Estimated by a model fitted to DFT

{"formula": "diamond cubic elemental silicon", "case": "nearest-neighbor Cᵢ–Clᵢ pair", "xc": "ML-DFT-HSE06", "association energy for Cᵢ⁻ + Clᵢ⁰ -> (Cᵢ-Clᵢ)⁻ (> 0 is attractive) [eV]": 2.23}
{"formula": "zincite (zinc monoxide)", "case": "nearest-neighbor V_{Zn}–Cᵢ pair", "xc": "ML-DFT-HSE06", "remark": "shallow levels aren't counted", "(2+/+) double donor level above the valence band [eV]": 0.33}